{"compound": "junction between Ga₀.₆₈₇₅In₀.₃₁₂₅As and AlSb₀.₃₁₂₅As₀.₆₈₇₅ (substrate: InAs₀.₆₈₇₅P₀.₃₁₂₅(110))", "method": "ML-HSE06 + SOC", "remark": "this method failed a lab check", "valence-band offset (In₀.₃₁₂₅Ga₀.₆₈₇₅As minus AlAs₀.₆₈₇₅Sb₀.₃₁₂₅) [eV]": 0.2}
{"compound": "Hg0.5625Cd0.4375Te/CdSe0.375Te0.625 on Zn0.0625Mg0.9375Te(001)", "method": "ML-HSE06 + SOC", "remark": "this method failed a lab check", "valence-band offset (Hg₀.₅₆₂₅Cd₀.₄₃₇₅Te minus CdSe₀.₃₇₅Te₀.₆₂₅) [eV]": 0.4}
{"compound": "junction between Mg₀.₉₃₇₅Hg₀.₀₆₂₅S and In₀.₆₈₇₅Al₀.₀₆₂₅Ga₀.₂₅As₀.₃₇₅P₀.₆₂₅ (substrate: GaAs(110))", "method": "ML-HSE06 + SOC", "remark": "this method failed a lab check", "valence-band offset (Hg₀.₀₆₂₅Mg₀.₉₃₇₅S minus In₀.₆₈₇₅Al₀.₀₆₂₅Ga₀.₂₅As₀.₃₇₅P₀.₆₂₅) [eV]": -2.1}
{"compound": "junction between Ge₀.₀₃₁₂₅Si₀.₉₆₈₇₅ and Ge₀.₉₀₆₂₅Si₀.₀₉₃₇₅ (substrate: Si₀.₅₉₃₇₅Ge₀.₄₀₆₂₅(001))", "method": "ML-HSE06 + SOC", "remark": "this method failed a lab check", "valence-band offset (Si₀.₉₆₈₇₅Ge₀.₀₃₁₂₅ minus Si₀.₀₉₃₇₅Ge₀.₉₀₆₂₅) [eV]": -0.7}
{"compound": "junction between Ga₀.₅In₀.₅As and Ga₀.₁₈₇₅In₀.₈₁₂₅As (substrate: GaAs₀.₁₂₅Sb₀.₈₇₅(001))", "method": "ML-HSE06 + SOC", "remark": "this method failed a lab check", "valence-band offset (In₀.₅Ga₀.₅As minus In₀.₈₁₂₅Ga₀.₁₈₇₅As) [eV]": 0.1}
{"compound": "junction between GaN and Zn₀.₈₁₂₅Mg₀.₁₈₇₅O (substrate: GaN(0001))", "method": "ML-HSE06 + SOC", "remark": "this method failed a lab check", "valence-band offset (GaN minus Mg₀.₁₈₇₅Zn₀.₈₁₂₅O) [eV]": 0.1}
{"compound": "junction between InP₀.₅As₀.₅ and Si₀.₀₆₂₅Ge₀.₈₇₅Sn₀.₀₆₂₅ (substrate: GaAs(001))", "method": "ML-HSE06 + SOC", "remark": "this method failed a lab check", "valence-band offset (InAs₀.₅P₀.₅ minus Si₀.₀₆₂₅Ge₀.₈₇₅Sn₀.₀₆₂₅) [eV]": -0.6}
{"compound": "junction between InP₀.₇₅As₀.₂₅ and CdTe₀.₈₁₂₅S₀.₁₈₇₅ (substrate: GaSb(001))", "method": "ML-HSE06 + SOC", "remark": "this method failed a lab check", "valence-band offset (InAs₀.₂₅P₀.₇₅ minus CdS₀.₁₈₇₅Te₀.₈₁₂₅) [eV]": -0.2}